Estimated by a model fitted to DFT

Within ML-estimated HSE06, a complex of platinum substituting for silicon and an extra, interstitial nitrogen atom in 4H-SiC is found to have a complex binding energy for total charge +1 of 1.36 eV. Within ML-predicted HSE06, a nearest-neighbor pair of an extra, interstitial Ni atom and a Mg_Hf substitution in HfSiO4 in I41/amd is found to have a charge-conserving binding energy for Mg_Hf(-1) + Ni_i(+2) → Mg_Hf–Ni_i(+1) of 3.23 eV. Within ML-predicted HSE06, a complex of the Fe-on-Cu substitution and one Cu atom in an interstitial position at nearest-neighbour separation in cuprite (Cu2O) is found to have an energy released by the reaction Fe_Cu(0) + Cu_i(+1) → Fe_Cu–Cu_i(+1) of 0.64 eV. Within ML-HSE06, the first-neighbour pair formed by W substituting for Mo and Fe on the Mo sublattice in bulk 2H-MoS2 is found to have a binding energy (positive if they attract) (Fe_Mo(0) + W_Mo(0) → Fe_Mo–W_Mo(0)) of -0.16 eV. Mg on Al's site next to Nb on Al's site in wurtzite AlN in P63mc was studied in ML-estimated HSE06 (remark: shallow levels aren't counted), where its transition level above valence band (+1/0) equals 3.49 eV. An interstitial H atom paired with substitutional Se on the O site at nearest-neighbour distance in bixbyite In2O3 was studied in ML-estimated HSE06 (remark: shallow levels aren't counted), where its position of the +7/+5 level above the VBM equals 0.22 eV. Bi on Si's site next to interstitial Cr in diamond cubic Si in Fd-3m was studied in estimated HSE06, where its binding energy evaluated at mid-gap equals -0.27 eV. Within surrogate HSE06, substitutional Na on the Zr site with Y substituting for Hf as its nearest neighbour in Hf0.5Zr0.5O2 in hafnia's polar orthorhombic form, with Hf and Zr in alternate (001) planes (remark: shallow levels aren't counted) is found to have a thermodynamic +1/0 level above the valence band of 0.57 eV. A nearest-neighbor pair of a missing In atom and substitutional Nb on the Ga sublattice in In0.5Ga0.5As, with In and Ga in alternate (001) planes (the real alloy is mostly random) was studied in ML-predicted HSE06, where its binding energy of the complex formed via Nb_Ga(0) + v_In(-1) → Nb_Ga–v_In(-1) equals 0.97 eV. Within surrogate HSE06, substitutional Zn on the Al site paired with Li occupying one Al site at nearest-neighbour distance in sapphire (Al2O3) (remark: shallow levels aren't counted) is found to have a -1/-2 thermodynamic level (from VBM) of 1.65 eV. Within surrogate HSE06, N_As bound to a nearest-neighbour As vacancy carrying total charge -3 in zinc-blende AlAs is found to have a migration barrier of 2.97 eV. The Zr_Hf-Mn_i complex in monoclinic HfO2 in P21/c was studied in ML-predicted HSE06 (remark: shallow levels aren't counted), where its +2/+1 thermodynamic level (from VBM) equals 2.74 eV. Within ML-estimated HSE06, Mg on W's site next to Nb on W's site in bulk 2H-WSe2 (remark: shallow levels aren't counted) is found to have a distance of the -3/-4 level below the conduction band of 0 eV. Within surrogate HSE06, a nearest-neighbor pair of Mg in place of one Be atom and Hf substituting for Be in wurtzite BeO in P63mc (remark: shallow levels aren't counted) is found to have a ε(-2/-3) − E_V of 9.25 eV. Within surrogate HSE06, substitutional La on the B sublattice next to Mg at a B site in cubic BN (remark: shallow levels aren't counted) is found to have a +2/+1 level, VBM-referenced of 0.13 eV. Interstitial Be next to interstitial Be in germanium was studied in ML-predicted HSE06, where its fixed-charge binding energy for Be_i(0) + Be_i(+2) → Be_i–Be_i(+2) equals 1.17 eV. Within ML-estimated HSE06, substitutional Ge on the Sn site in the first coordination shell of the S_O substitutional defect in rutile SnO2 in P42/mnm is found to have a E_B (neutral) of 0.34 eV. Substitutional Zn on the Si site and the As_Si substitutional defect side by side in low quartz (SiO2) was studied in ML-HSE06, where its fixed-charge binding energy (q = 0) equals 1.55 eV. Within ML-HSE06, one Al atom in place of a host Ge atom next to one Mg atom in place of a host Ge atom in α-quartz GeO2 in P3121 (remark: shallow levels aren't counted) is found to have a transition level above valence band (0/-1) of 2.02 eV. A Te atom occupying a P site beside B substituting for In in zinc-blende InP in F-43m was studied in ML-estimated HSE06, where its binding energy associated with B_In(0) + Te_P(+1) → B_In–Te_P(+1) equals 0.25 eV. Within ML-predicted HSE06, a tungsten atom occupying a gallium site next to a lithium atom at an interstitial site in zinc-blende GaAs is found to have a binding energy (positive if they attract) (W_Ga(-1) + Li_i(+1) → W_Ga–Li_i(0)) of 0.57 eV. A vacancy left by a missing Ga atom and substitutional Mo on the Ga site on neighbouring sites in β-Ga2O3 was studied in ML-estimated HSE06, where its binding energy (positive if they attract) (Mo_Ga(+2) + v_Ga(0) → Mo_Ga–v_Ga(+2)) equals 1.69 eV. Y on interstitial sites in charge state +3 in ZrSiO4 in I41/amd (zircon-type) was studied in ML-HSE06, where its activation energy for migration equals 0.84 eV. Within ML-HSE06, Nb on Sc's site next to interstitial Ni in bixbyite Sc2O3 is found to have a binding energy (positive if they attract) (Nb_Sc(+2) + Ni_i(+2) → Nb_Sc–Ni_i(+4)) of -0.94 eV. Within ML-HSE06, the Li_i defect and P occupying one O site on neighbouring sites in rhombohedral perovskite LaAlO3 (remark: shallow levels aren't counted) is found to have a +4/+2 transition level relative to the CBM (downward) of 3.55 eV. Within surrogate r2SCAN, mobile interstitial Co carrying total charge 0 in zinc-blende GaP is found to have a long-range migration barrier of 0.42 eV. Within estimated HSE06, the 1NN complex of the In-on-W substitution with one Ti atom in place of a host W atom in bulk 2H-WS2 is found to have a neutral complex dissociation energy of 0.1 eV. Interstitial H beside Ge in place of one Sn atom in alpha-SnO in P4/nmm was studied in ML-HSE06, where its energy gain upon Ge_Sn(0) + H_i(+1) → Ge_Sn–H_i(+1) equals 0.2 eV. Within estimated r2SCAN, interstitially diffusing Zr, q = +2 in CaF2 (fluorite-type) is found to have a migration barrier of 1.89 eV. Within estimated HSE06, the Ni_i defect with an interstitial Li atom as its nearest neighbour in wurtzite GaN in P63mc (remark: shallow levels aren't counted) is found to have a transition level above valence band (+3/+2) of 0.32 eV. Within estimated HSE06, a complex of B substituting for C and Ga on the C site in diamond (remark: shallow levels aren't counted) is found to have a depth of the -1/-2 level below the CBM of 1.35 eV. Within surrogate DFT-HSE06, vanadium migration by the interstitial mechanism in ZrO2 in P42/nmc (tetragonal, charge +3) is found to have a migration barrier of 2.16 eV.